Surrogate-model predictions

Calculations on the C_Hf-Ni_Hf pair in monoclinic HfO2 with estimated HSE06 yield an energy gain upon C_Hf(0) + Ni_Hf(-1) → C_Hf–Ni_Hf(-1) of 0.84 eV. With ML-predicted HSE06, we obtain for As on the Ti site paired with S replacing an O atom in rutile TiO2 a binding energy of the complex formed via As_Ti(+1) + S_O(+2) → As_Ti–S_O(+3) of 0.42 eV. Calculations on Li at an Al site paired with a C interstitial in α-Al2O3 with estimated HSE06 yield an equilibrium binding energy at mid-gap of 1.59 eV. Calculations on a complex of As at a N site and a Sr atom occupying a Ga site in wurtzite GaN with estimated HSE06 yield a complex binding energy for total charge 0 of 0.32 eV. Calculations on substitutional O on the C sublattice next to interstitial N in C [Fd-3m] with ML-estimated HSE06 (remark: shallow levels aren't counted) yield a distance of the 0/-1 level below the conduction band of 1.41 eV. With ML-estimated HSE06, we obtain for Hf on B's site next to interstitial Cu in h-BN [P63/mmc] a complex binding energy, Hf_B(0) + Cu_i(+1) → Hf_B–Cu_i(+1) of 1.22 eV. Calculations on Ba at a site normally held by Si in the first coordination shell of the I_O substitutional defect in alpha-quartz SiO2 [P3221] with surrogate HSE06 (remark: shallow levels aren't counted) yield a -1/-2 ionization level above the VBM of 7.64 eV. With estimated HSE06, we obtain for the P_Zr-C_i complex in monoclinic ZrO2 (remark: shallow levels aren't counted) a transition level above valence band (+5/+3) of 2.23 eV.